Estimates, from a fitted model

For each compound: ML-estimated Young's modulus E [GPa]; ML-estimated bulk modulus B [GPa]
TaGe (Pnma, orthorhombic): 220 190
Sr₅CaTe₆ (C2/m, monoclinic): 56 38
Ti₀.₃₅Nb₀.₆₅C: 504 280
Al₂.₃₃Pt₁.₆₇: 220 170
PrInCo₃O₂: 150 130
BaTi4Cu3O12: 240 180
Pr₂Cd₃Cu₉As₇: 90 90
V₀.₉₉Nb₀.₀₁C₀.₈₈: 430 260
K₂HoTaCrO₈: 80 63
Ba₀.₉₂Sn₃.₅Sb₈.₅Ni₄ (Im3̄, cubic): 110 78
Rb₃H₁₄C₁₀N₉: 19 13
HC₀.₂N₀.₈: 19 14
Al₁.₆Ga₀.₄Te₅: 39 24
Ti₀.₈W₀.₂C: 502 270
SrZn (Pm3̄m, cubic): 35 26
Cr5Mo3: 300 210
Fe₃.₄₇Ge₀.₅₃N₀.₈₆: 200 170
Ta₀.₅₄Al₀.₀₄₈Fe₀.₃O₀.₁₁₂: 270 240
LaSb₃: 72 51
Ru₅Pb: 220 230
Bi₀.₆₄Sb₁.₃₆Te₃: 49 39
NbSb₀.₃₈₅₆Sn₀.₅₇₈₄: 150 130
Ti₀.₆₅Ta₀.₁₁V₀.₂₃₇₆Os₀.₀₀₂₄C (Fm3̄m, cubic): 470 260
Ca₀.₄La₀.₆FeAs₂: 110 78
Mg₀.₉₄Mn₀.₀₆B₂: 270 150
Zr₆AlSiC₄: 280 160
NbC₀.₉₂₁₂O₀.₀₁₈₈: 470 290
Hf₀.₉Zr₀.₁C₀.₉₇: 440 240
InFe₃N: 240 180
Ca₃NB₃₆P₉: 310 150
Mg0.1Mn2.9InN0.89 (Pm-3m): 170 120
Ba0.97Li0.03: 13 9